Q: What does ML-r2SCAN, quasi-harmonic to first order give for YFe4Ga2 [P42/mnm]?
A: The mean linear thermal expansion at 300 K by r2SCAN is 12.4 10⁻⁶/K.

Q: What does ML-DFT (r2SCAN) give for Cr2C [P-3m1] (remark: without LO-TO splitting)?
A: The highest zone-center phonon is 680 cm-1.

Task: estimate the ML-r2SCAN+rVV10 result for a 1T-PtTe₂ (0001)/cubic InAs (110) stack (remark: this method failed a lab check).
Answer: work of separation 0.34 J/m²

Q: What does ML-DFT (r2SCAN) give for Cu(ClO₃)₂ [P222]?
A: The bulk modulus is 21.0 GPa.

Task: estimate the ML-DFT (r2SCAN) result for the Al₂O₃/largely disordered La₃Cu interface (remark: a learned potential made the glass; this method failed a lab check).
Answer: effective work function 3.31 eV

Q: What does ML-r2SCAN+rVV10 with HSE06 band edges give for F on Se's site in KCuSe [Pnma] (remark: further charges may be stable)?
A: The transition level above valence band (+1/0) is 1.34 eV.

Task: estimate the ML-DFT (r2SCAN) result for Ti2ReCoNiIn [P3m1].
Answer: shear modulus 78 GPa

Q: What does an ML model of a learned potential give for amorphous Si51La40Al9 oxide?
A: The density is 4.13 g/cm³.

Q: What does ML-DFT (r2SCAN) give for Tl in Al at 900 K?
A: The free energy of segregation to grain boundaries is -0.73 eV.

Q: What does ML-r2SCAN with HSE06 band edges give for interstitial K in KGdO2 [P21/c] (in the growth that favours it most) (remark: further charges may be stable)?
A: The formation energy with Fermi level in mid gap is 0.82 eV.

Q: What does ML-r2SCAN+rVV10 give for amorphous 47MgO–46ZrO₂–7SiO₂ (mol%) (remark: a learned potential made the glass)?
A: The formation energy is -3.33 eV/atom.

Task: estimate the ML-DFT (r2SCAN) result for Mg₂AgGa₃Ge₄ [P4̄m2].
Answer: plasma frequency 5.39 eV